Neural-network predictions.

Compound  Symmetry  Theory  Shear modulus [GPa]
Y₅NiIn₄  P4/mmm, No. 123  ML-r²SCAN  28.9
Ir₂MoO₆  P321, No. 150  ML-r2SCAN+U  107
Pb₃CoRu₂O₉  Cmcm, No. 63  ML-r2SCAN+U  61
Ca₃Sc₂As₆Ir₁₀  P1, No. 1  ML-r²SCAN  66
Sc₂ZnIn₈  P4/mmm, No. 123  ML-r²SCAN  16.9
La5Ga2Bi2S  I4/m  ML-r2SCAN+rVV10  30.7
Yb₂Ni₃B₆  Cmmm, No. 65  ML-r2SCAN+rVV10  142
Ta3Zr5  P4/mmm  ML-GGA-PBEsol  36.7
La₆ZnAl₃  P2₁/m, No. 11  ML-r²SCAN  20.1
Ca₃Co₉MoC₅  C2, No. 5  ML-r²SCAN  65
Mo₃Te₅  P1̄, No. 2  ML-r2SCAN+U  20.3
HP-rubidium triborate  -  ML-r²SCAN  38.7
V₁₂Ge₂IrPd₁₆  P4/mmm, No. 123  ML-r²SCAN  86
MgCdS₂  Pmn2₁, No. 31  ML-r²SCAN  18.8
Mn4I3ClO14  Fd-3m  ML-GGA-PBEsol  51
Zn16ReP7N24  Cm  ML-r²SCAN  91
TaMo2Ir2Pt3Rh4  P3m1  ML-r²SCAN  147
Si₂RhPt  P4/mmm, No. 123  ML-r²SCAN  70
Mg2CdZn2Se5  Imm2  ML-r²SCAN  20.9
ScZrIn  P6̄m2, No. 187  ML-r²SCAN  48.6
Mg₃HfBe₂B₂₆  P1̄, No. 2  ML-r2SCAN+rVV10  154
Sc₁₁AsW₁₂C₄₈  P2/m, No. 10  ML-r2SCAN+U  152
MgS2O6·6H2O  P-1  ML-r²SCAN  14.3
Al₃O₅H  C2/c, No. 15  ML-r²SCAN  142
Rb₁₅Sr₆Ir₂Au₉O₁₈  Pbam, No. 55  ML-r2SCAN+rVV10  21.3
K15Th5SiSn3S16  Immm  ML-r²SCAN  18.3
Al5P3Se3  Pmm2  ML-r²SCAN  35.3
Ag3Zn4In  Pmma  ML-r²SCAN  24.8
YCuAl₄Ge₂  P6̄, No. 174  ML-GGA-PBEsol  49
NaCa₂SbO  P4/mmm, No. 123  ML-r2SCAN+rVV10  47.8
BaPt₂Ge  Pmmn, No. 59  ML-r²SCAN  22.8
RbSrTiNbO₆  R3m, No. 160  ML-r²SCAN  63